According to ML-r2SCAN, hexagonal Ga₄B₁₆As₃PC₈ (P6̄m2, hexagonal) has a volume-normalized absorption cross section of a small nanosphere in water (400–700 nm) of 8.8 μm²/μm³.